Estimates, from a fitted model

Columns: ML-estimated formation enthalpy [eV atom⁻¹]; ML-estimated coefficient of linear thermal expansion [10⁻⁶/K]; ML-estimated bulk modulus [GPa]; ML-estimated heat conductivity [W/(cm K)]; ML-estimated melting temperature [K]
CaNiO2 (Cmcm, #63) -2.24 13 118 0.085 2029
ZrTeS5 -0.80 12 24.6 0.0178 997
HoPt -1.19 12 119 0.307 2194
Na5TlO4 -1.40 23 53 0.0332 1183
K4PtO4 -1.36 25 37.3 0.0158 1062
NaAl -0.06 33 32.5 0.125 771
Rb2Se2 -1.09 31 16.3 0.0084 883
Ag2SO2 (P-3m1, #164) -0.68 21 40.8 0.0092 810